The reference value for the ML-estimated band gap of Al$_{0.25}$In$_{0.75}$As is 1.67 electron volts.
The reference value for the ML-estimated bulk modulus of ZnBrF is 25.0 GPa.
The reference value for the ML-estimated thermal conductivity of Br$_{6}$NaNb is 0.302 W/(m K).
The reference value for the ML-estimated highest optical mode frequency of Nb$_{2}$Zn$_{2}$S$_{7}$ is 436 cm⁻¹.
The reference value for the ML-estimated elastic constant C12 of KInTe$_{2}$PbSe is 14.2 gigapascals.
The reference value for the ML-estimated band gap of Li$_{3}$BaMnN$_{3}$ [R-3] is 1.40 electron volts.
The reference value for the ML-estimated bulk modulus of Cd$_{0.85}$Hg$_{0.15}$Te is 39.4 GPa.
The reference value for the ML-estimated band gap of GePtIn$_{2}$Se$_{6}$ [R3] is 1.33 electron volts.